{"compound": "C₇H₈O₉PbS", "space_group": "P1̄", "method": "ML-r2SCAN+rVV10", "hole effective mass [m_e]": 6.1}
{"compound": "NH₄PtCl₃", "space_group": "P4̄m2", "method": "ML-r2SCAN meta-GGA", "hole effective mass [m_e]": 0.99}
{"compound": "ordered LiSrAs₀.₅P₀.₅", "space_group": "P6̄m2", "method": "ML-r2SCAN+rVV10", "hole effective mass [m_e]": 0.48}
{"compound": "InVSe₃", "space_group": "P2₁/m", "method": "ML-r2SCAN meta-GGA", "hole effective mass [m_e]": 1.52}
{"compound": "ordered Ge₀.₀₆₂₅Si₀.₉₃₇₅F₄", "space_group": "P4̄3m", "method": "ML-r2SCAN meta-GGA", "hole effective mass [m_e]": 29.1}
{"compound": "CsBe₂P₃O₁₀", "space_group": "C2/c", "method": "ML-r2SCAN meta-GGA", "hole effective mass [m_e]": 12.7}
{"compound": "ordered FrMg₀.₅Cd₀.₅GaSb₂", "space_group": "C2/m", "method": "ML-r2SCAN+rVV10", "hole effective mass [m_e]": 0.47}
{"compound": "HfS₂I₂", "space_group": "C2/m", "method": "ML-r2SCAN+rVV10", "hole effective mass [m_e]": 1.93}
{"compound": "Sb₄GeTe₇", "space_group": "P3̄m1", "method": "ML-r2SCAN+rVV10", "hole effective mass [m_e]": 0.147}
{"compound": "Na2InTa2Br7", "space_group": "Imm2", "method": "ML-r2SCAN+rVV10", "hole effective mass [m_e]": 2.26}
{"compound": "Gd₂Mg₂O₅", "space_group": "Pnma", "method": "ML-r2SCAN meta-GGA", "hole effective mass [m_e]": 1.85}
{"compound": "Cs₆InP₃", "space_group": "P1", "method": "ML-r2SCAN+rVV10", "hole effective mass [m_e]": 4.0}